Q: What does ML-r2SCAN, without spin-orbit coupling give for GePbBr2Cl2 (P3m1)?
A: The m_e* is 0.6 m0.

Task: estimate the ML-HSE06 with spin-orbit coupling where it matters, over all directions result for AuVO3 (Cmcm).
Answer: m_e* 1.6 m0

Q: What does ML-r2SCAN meta-GGA give for NiSeO3 (Pnma)?
A: The m_e* is 4 m0.

Q: What does ML-r2SCAN+rVV10 give for RbBaNbS4 (P4/mbm)?
A: The m_e* is 1.1 m0.

Q: What does ML-r2SCAN meta-GGA give for pekovite (SrSi2B2O8)?
A: The m_e* is 0.5 m0.

Q: What does ML-r2SCAN+rVV10 give for NpThK2S6 (P21/c)?
A: The m_e* is 9 m0.

Task: estimate the ML-r2SCAN meta-GGA result for Pb2Sn2Na2O7 (P31).
Answer: m_e* 0.6 m0

Q: What does ML-r2SCAN meta-GGA give for Ho12Si5S28 (P1)?
A: The m_e* is 1.8 m0.

Task: estimate the ML-r2SCAN+rVV10 result for C20H26N4NiO8 (P-1).
Answer: m_e* 8 m0

Q: What does ML-r2SCAN+rVV10 give for C20H13IO2Te (P-1)?
A: The m_e* is 5 m0.

Q: What does ML-r2SCAN+rVV10 give for ScCsLi2Cl6 (R-3)?
A: The m_e* is 9 m0.

Task: estimate the ML-r2SCAN+rVV10 result for GaNa4Br5 (C2/m).
Answer: m_e* 0.8 m0

Q: What does ML-r2SCAN meta-GGA give for Sr2Fr2BaO4 (P4/nbm)?
A: The m_e* is 0.4 m0.

Task: estimate the ML-r2SCAN+rVV10 result for BiNi3O2(SeO3)2Br (P1).
Answer: m_e* 5 m0

Q: What does ML-r2SCAN meta-GGA give for Bi4PoTe4Se (P2/m)?
A: The m_e* is 0.13 m0.

Q: What does ML-HSE06 with spin-orbit coupling where it matters, over all directions give for Al2SeS2 (R-3m)?
A: The m_e* is 0.4 m0.

Task: estimate the ML-HSE06+SOC result for TcLi2Na2O4 (C2/m).
Answer: m_e* 6 m0

Q: What does ML-r2SCAN+rVV10 give for C14H9F3N4O (P-1)?
A: The m_e* is 7 m0.

Task: estimate the ML-r2SCAN meta-GGA result for Ge4Se3S (Pmn21).
Answer: m_e* 0.3 m0

Q: What does ML-r2SCAN meta-GGA give for Nb3La3Ca2O14 (P1)?
A: The m_e* is 2.6 m0.

Q: What does ML-r2SCAN meta-GGA give for AgScTeO6 (C2/c)?
A: The m_e* is 2.1 m0.

Q: What does ML-r2SCAN meta-GGA give for VB3P2O12 (P1)?
A: The m_e* is 14 m0.

Q: What does ML-r2SCAN+rVV10 give for Rb5La3VGe3Se17 (Imm2)?
A: The m_e* is 4 m0.

Q: What does ML-r2SCAN, without spin-orbit coupling, over all directions give for BaSc2Se4 (Pnma)?
A: The m_e* is 0.6 m0.

Task: estimate the ML-r2SCAN+rVV10 result for KRbAs2Te2 (P4mm).
Answer: m_e* 0.4 m0

Task: estimate the ML-r2SCAN+U result for CrGeO3 (R3c).
Answer: m_e* 1.4 m0

Q: What does ML-r2SCAN meta-GGA give for ScAgAs2O7 (C2)?
A: The m_e* is 0.4 m0.

Q: What does ML-r2SCAN+U give for Mn2CoNi2Li5O10 (P1)?
A: The m_e* is 4 m0.

Task: estimate the ML-r2SCAN+rVV10 result for Y3AlTe6 (Cmc21).
Answer: m_e* 0.6 m0

Q: What does ML-r2SCAN+U+rVV10 give for MnPbKCl5 (C2/c)?
A: The m_e* is 1.8 m0.

Task: estimate the ML-r2SCAN+rVV10 result for AgY2Li4NaBr12 (C2).
Answer: m_e* 2.0 m0

Q: What does ML-r2SCAN meta-GGA give for LiBiS2O8 (P21/c)?
A: The m_e* is 2.0 m0.